Output of a DFT surrogate for real and hypothetical materials (not first-principles results):

85HfO₂-15SrO glass (mol%) / ML-r²SCAN+rVV10 (remark: a learned potential made the glass) / per-atom formation energy -3.70 eV/atom
Al₃Sb–a-HfO₂ interface / ML-r²SCAN (remark: a learned potential made the glass; this method failed a lab check) / effective work function (EWF) 3.46 eV
C4H4BrN2O3Rb (P21/c) / ML-r²SCAN+rVV10 / valence-band hole effective mass 13.2 m0
orthorhombic K₃LiMg₂Ge₂O₈ (Pca2₁, #29), temperature: 300 / ML-r²SCAN+rVV10 / isotopically pure average lattice thermal conductivity at 300 K (r2SCAN, BTE) 1.20 W/(m·K)
ZnMg (P213), neutral Zn vacancy, Zn-rich / ML-r²SCAN / E_form 0.39 eV
orthorhombic K₃VOSe₃ (Pnma, #62) / ML-G0W0 with spin-orbit coupling / estimated VBM–CBM gap 3.40 eV
PdIn/Si (111) metal-semiconductor junction, with Au segregated at the interface / ML-r²SCAN / specific interfacial energy 0.53 J m-2
interface of LaSc₀.₇₅Al₀.₂₅O₃ with LaScO₃, pseudomorphic on GdScO₃(001) / an ML model of a dielectric-dependent hybrid with spin–orbit coupling (remark: this method failed a lab check) / conduction band offset of LaScO₃ with respect to LaAl₀.₂₅Sc₀.₇₅O₃ -0.10 eV
Cs2Ce3Th3Te10 (P3m1) / ML-r²SCAN+rVV10 / direction-averaged coefficient of linear thermal expansion (CLTE) at 300 K 12.7 ppm/K
cubic BaSrZnMoO₆ (Fm3̄m, #225) / ML-r²SCAN / G-modulus 68 GPa
monoclinic Na₇Au₉S₈(211̄) surface (C2, #5), from the bulk band edges / ML-r²SCAN+rVV10 / ionization potential 5.09 eV
TlAgNpBr6 (P-31c) / ML-r²SCAN+U+rVV10 and HSE06 / electronic dielectric constant 3.93
orthorhombic Sb₄Se₃S₃ (Pmc2₁, #26), Teᵢ / an ML model of the study of a defect (r²SCAN+rVV10, against HSE06's band edges) (remark: further charges may be stable) / defect formation energy for a midgap Fermi level, minimized over the allowed atomic chemical potentials 1.43 eV
cubic Li₂Ni₃F₈ (P4₃32, #212) / ML-r²SCAN+U / estimated VBM–CBM gap 4.94 eV
amorphous Ti0.6Zn0.4O1.6 on AlGaAs2 / ML-r²SCAN with hybrid band edges (remark: a learned potential made the glass; this method failed a lab check) / conduction-edge offset (Ti₀.₆Zn₀.₄O₁.₆ minus AlGaAs₂) 0.21 eV
In(101) on AlF3(01−12) (rhombohedral trifluoride structure) / ML-r²SCAN+rVV10 with HSE06 band edges / electron Schottky barrier 1.40 eV
BL AsI₃ / ML-r²SCAN+rVV10 (remark: this method failed a lab check) / separation work 0.209 J m-2
Ag (111)/SiO₂ (101) (α-cristobalite structure) interface / ML-r²SCAN+rVV10 with HSE06 band edges / electron Schottky barrier 3.64 eV
monoclinic titanium dioxide (P2₁/c, #14), Al_{Ti} / ML-HSE (remark: further charges may be stable) / (0/+) CTL above the VBM 0.45 eV
hexagonal MgMnV(PO₄)₂Br₂ (P6̄m2, #187) / ML-r²SCAN+U (remark: without LO-TO splitting) / highest Γ-point phonon frequency 1165 cm^-1
orthorhombic NbRuCoIr (Pmmm, #47) / ML-r²SCAN / heat of formation -0.30 eV/atom
tetragonal GdZr₆TaO₁₆ (I4̄m2, #119) / ML-r²SCAN / heat of formation -3.66 eV/atom
cubic InP (110)/rhombohedral SmSI (0001) heterojunction / ML-r²SCAN+rVV10 with HSE06 band edges (remark: 4f levels left out) / valence band offset of InP with respect to SmSI 1.29 eV
amorphous SiO₂–HfO₂ dielectric stack incorporating an interlayer of samarium oxide / ML-r²SCAN (remark: a learned potential made the glass; this method failed a lab check; the HfO2 is largely crystalline) / Vth shift -0.492 V